Output of a DFT surrogate (not calculations)

When Y2NbSn4 (space group Amm2) is calculated with ML-r2SCAN meta-GGA, the formation energy with spin-orbit coupling is -0.50 eV/atom.

We ran ML-r2SCAN meta-GGA on ErSb (space group Pm-3m) and found that its formation energy with spin-orbit coupling is -0.92 eV/atom.

We ran ML-r2SCAN+rVV10 on LaSbTe3 (space group P21/m) and found that its formation energy with spin-orbit coupling is -0.97 eV/atom.

When Sc2Pt3SnGa4 (space group P-4m2) is calculated with ML-r2SCAN meta-GGA, the formation energy with spin-orbit coupling is -0.76 eV/atom.